Estimates for ideal, clean interfaces

[ML-estimated r²SCAN+rVV10] Ag(111) with a Na(100) overlayer: work of separation W_sep = 1.03 J/m²
[ML-estimated r²SCAN+rVV10] Cu₂SnTe₃(010) with a PtGe₂(110) overlayer: work of separation W_sep = 0.65 J/m²
[ML-estimated r²SCAN+rVV10] I4/m Ti5Se4(110) on I4/mmm ZrH2(101): work of separation W_sep = 1.23 J/m²
[ML-estimated r²SCAN+rVV10] Im-3m W(100) on I-42d CuPN2(110) (remark: this method failed a lab check: work of separation): work of separation W_sep = 4.23 J/m²
[ML-estimated r²SCAN+rVV10] Ru₅Si₃(010) with an Ir₂P(100) overlayer: work of separation W_sep = 4.96 J/m²
[ML-estimated r²SCAN+rVV10] V₂MoO₈(010) with a Nb(110) overlayer (remark: this method failed a lab check: work of separation): work of separation W_sep = 3.95 J/m²
[ML-estimated r²SCAN+rVV10] Pd(100) with a NiB(110) overlayer: work of separation W_sep = 3.65 J/m²
[ML-estimated r²SCAN+rVV10] Ca(111) coating on thortveitite-structured Y₂Si₂O₇(111) (remark: this method failed a lab check: a work of adhesion's change between two substrates): work of separation W_sep = 1.38 J/m²
[ML-estimated r²SCAN+rVV10] CuFeO₂(011̄2) with a cubic TaN(100) overlayer (remark: this method failed a lab check: work of separation): work of separation W_sep = 2.03 J/m²
[ML-estimated r²SCAN+rVV10] BaAu₂O₄(100) with a TcP₃(100) overlayer: work of separation W_sep = 3.17 J/m²
[ML-estimated r²SCAN+rVV10] MgO₂H₂(0001) with a RuAs₂(010) overlayer: work of separation W_sep = 0.33 J/m²
[ML-estimated r²SCAN+rVV10] NdAlO₃(101̄4) with a NbAs(103) overlayer (remark: this method failed a lab check: work of separation): work of separation W_sep = 1.05 J/m²
[ML-estimated r²SCAN+rVV10] Zr₃AlN(001) with a Ti₂GaN(0001) overlayer: work of separation W_sep = 3.74 J/m²
[ML-estimated r²SCAN+rVV10] wurtzite CuI(101̄0) with a WTe₂(001) overlayer (remark: this method failed a lab check: work of separation): work of separation W_sep = 0.2 J/m²
[ML-estimated r²SCAN+rVV10] CaAg(001) with a RhSi(110) overlayer: work of separation W_sep = 2.14 J/m²
[ML-estimated r²SCAN+rVV10] NiAl(110) with a Mg(101̄1) overlayer: work of separation W_sep = 2 J/m²
[ML-estimated r²SCAN+rVV10] Nb₂GaC(0001) with a Zr₅Si₃(101̄0) overlayer: work of separation W_sep = 4.6 J/m²
[ML-estimated r²SCAN+rVV10] PbS(100) with an YCo₅(0001) overlayer (remark: this method failed a lab check: work of separation): work of separation W_sep = 2.03 J/m²
[ML-estimated r²SCAN+rVV10] NbSe₂(0001) with a Hf(101̄1) overlayer: work of separation W_sep = 2.96 J/m²
[ML-estimated r²SCAN+rVV10] PdS₂(001) with a tetragonal HfO₂(001) overlayer: work of separation W_sep = 0.33 J/m²
[ML-estimated r²SCAN+rVV10] WC(101̄0) with a ZrRu(100) overlayer: work of separation W_sep = 5.2 J/m²
[ML-estimated r²SCAN+rVV10] La(111) coating on Ta-terminated ε-Fe2N-structured Ta₂N(0001) (remark: this method has passed no lab check, and failed one on pairs that react): work of separation W_sep = 3.21 J/m²
[ML-estimated r²SCAN+rVV10] bcc W(110) with a PrH₂(110) overlayer: work of separation W_sep = 2.55 J/m²
[ML-estimated r²SCAN+rVV10] ZnF₂(100) with a NiSi₂(111) overlayer (remark: this method failed a lab check: work of separation): work of separation W_sep = 0.92 J/m²
[ML-estimated r²SCAN+rVV10] Mg(101̄0) with an YRh₂(100) overlayer: work of separation W_sep = 2.76 J/m²
[ML-estimated r²SCAN+rVV10] LuVO₄(110) with a WSi₂(001) overlayer (remark: this method failed a lab check: work of separation): work of separation W_sep = 1.54 J/m²
[ML-estimated r²SCAN+rVV10] Fm-3m NdSe(100) on I41/amd Mo2N(001): work of separation W_sep = 2.21 J/m²
[ML-estimated r²SCAN+rVV10] Ba₃TiS₅(001) with a BaCu₂O₂(001) overlayer: work of separation W_sep = 1.31 J/m²
[ML-estimated r²SCAN+rVV10] Im-3m Nb(110) on P4/nmm LaOCl(001) (remark: this method failed a lab check: work of separation): work of separation W_sep = 0.73 J/m²
[ML-estimated r²SCAN+rVV10] P-3m1 CaMg2Sb2(0001) on P-4m2 InGaP2(001) [zincblende (100)]: work of separation W_sep = 1.08 J/m²
[ML-estimated r²SCAN+rVV10] CuGaSe₂(110) with an Au(100) overlayer (remark: this method failed a lab check: work of separation): work of separation W_sep = 1.08 J/m²
[ML-estimated r²SCAN+rVV10] CuGaO₂(112̄0) with a hexagonal NbN(101̄0) overlayer (remark: this method failed a lab check: work of separation): work of separation W_sep = 0.98 J/m²